Au5Ca4Ba [P4/mmm, tetragonal] by ML-r2SCAN => G-modulus 21 GPa
Pd5Ca2Sb5 [Pmmm, orthorhombic] by ML-r2SCAN => G-modulus 23 GPa
AlInSe3S2 [Cc, monoclinic] by ML-r2SCAN => G-modulus 11 GPa
CdCs3Te3 [C2/m, monoclinic] by ML-PBEsol => G-modulus 6 GPa